* Fm$\bar{3}$m Cu (100)/Pnma SnSe (100) stack, fit 2: ML-r2SCAN+rVV10 (remark: this method failed a lab check) work of separation 1.17 J m-2
* Pm$\bar{3}$m Na$_3$OCl (110)/Fd$\bar{3}$m Ge (110) stack: ML-r2SCAN+rVV10 with HSE06 band edges E$_v$(Na$_3$OCl) - E$_v$(Ge) -2.25 eV
* orthorhombic Ba$_3$Al$_2$Co$_2$ (Immm, #71), pair of Al_Co and Co_Al antisite defects, charge: 0: ML-DFT-r2SCAN energy required to interchange two atoms on nearby lattice sites 0.62 eV
* Pnma NaMgF$_3$ (010)/I$\bar{4}$2d AgInTe$_2$ (001) stack: ML-r2SCAN+rVV10 with HSE06 band edges E$_v$(NaMgF$_3$) - E$_v$(AgInTe$_2$) -4.38 eV
* Sc3SiSe2 (C2/m): ML-DFT-r2SCAN bulk modulus B 83 GPa
* monoclinic Rb$_2$Y$_2$TlSbS$_6$ (C2/m, #12): ML-r2SCAN+rVV10 conduction-band effective mass 0.60 mₑ
* N-terminated Ta$_2$N ($\bar{1}$2$\bar{1}$1) (ε-Fe2N type)–Pd (111) interface: ML-r2SCAN+rVV10 (remark: this method failed a lab check) work of separation 3.90 J m-2
* orthorhombic GdLu$_2$Al$_5$O$_{12}$ (Pnnm, #58): ML-DFT-r2SCAN modulus of rigidity (G) 114 GPa
* NiBi2 on SiGe(110): ML-DFT-r2SCAN interfacial energy 0.36 J m-2
* Sr7InRuRhO12 (P63): ML-DFT-r2SCAN total (electronic + ionic) dielectric constant 14.7
* Fe4RhAl5 (P4/mmm), (110) surface: an ML model of the study of adsorption in HSE06 (starting from r2SCAN's structures) adsorption energy E$_{ads}$ of OH calculated with the HSE06 hybrid functional -0.75 eV
* Al$_{0.9375}$Ga$_{0.0625}$As$_{0.5}$P$_{0.5}$–GaP$_{0.125}$Sb$_{0.875}$ heterointerface, coherently strained to (001)-oriented GaSb: ML-HSE06 + SOC (remark: this method failed a lab check) E$_v$(Al$_{0.9375}$Ga$_{0.0625}$As$_{0.5}$P$_{0.5}$) - E$_v$(GaP$_{0.125}$Sb$_{0.875}$) -0.82 eV
* Rh, dilute solid solution of niobium: ML-DFT-r2SCAN solution energy relative to the elemental solute -2.01 eV
* Y2C2Te (C2/m), neutral C vacancy, C-rich: ML-DFT-r2SCAN defect formation energy 1.56 eV
* ZrKN2 (P4/mmm): ML-DFT-r2SCAN average linear thermal expansion coefficient at 300 K 14.0 ppm/K
* a-La$_{0.27}$As$_{0.09}$Se$_{0.64}$: ML-r2SCAN+rVV10 (remark: a learned potential made the glass) Young's modulus E 36.3 GPa